Machine-learning estimates, not calculations

Sr(111) on LiTaO3(11−20) (lithium niobate structure)
functional: surrogate r2SCAN+rVV10
remark: this method failed a lab check: a work of adhesion's change between two substrates
work of separation: 1.4 J/m²

Tm(10$\bar{1}$1)/Cu$_3$Al(021) junction
functional: surrogate r2SCAN+rVV10
work of separation: 3 J/m²

NdSe(100)/FeRh(100) junction
functional: surrogate r2SCAN+rVV10
work of separation: 2.4 J/m²